Surrogate-model predictions (not simulated directly)

ML-r²SCAN gives the copper–aluminum anti-site defect pair in CuAlS₂ (space group I4̄2d, #122) (charge: 0) an antisite pair formation energy (nearby sites) of 1.40 eV.

ML-r²SCAN gives Cs and Rb on each other's sites in CsRbSr2As2 (space group P4mm) (charge: 0) an antisite pair formation energy (nearby sites) of 0.03 eV.

ML-r²SCAN gives the lead–titanium anti-site defect pair in PbTiO₄ (space group P4/nbm, #125) (charge: 0) an antisite pair formation energy (nearby sites) of 1.35 eV.

ML-r2SCAN+rVV10 gives the lithium–tantalum anti-site defect pair in Li₃TaTe₄ (space group I4̄2m, #121) (charge: 0) an antisite pair formation energy (nearby sites) of 2.15 eV.

ML-r²SCAN predicts that Cu and V on each other's sites in Cu3V4Te8 (space group Cm) (charge: 0) has an antisite pair formation energy (nearby sites) of 0.74 eV.

ML-r2SCAN+rVV10 predicts that the phosphorus–selenium anti-site defect pair in Ba₄P₂Se (space group Fd3̄m, #227) (charge: 0) has an antisite pair formation energy (nearby sites) of 0.40 eV.

ML-r²SCAN predicts that the oxygen–scandium anti-site defect pair in Sc₆Si₁₀O₂₉ (space group P1̄, #2) (charge: 0) has an antisite pair formation energy (nearby sites) of 9.24 eV.

ML-r²SCAN predicts that the nickel–vanadium anti-site defect pair in Ni₃VS₄ (space group P4̄3m, #215) (charge: 0) has an antisite pair formation energy (nearby sites) of 1.85 eV.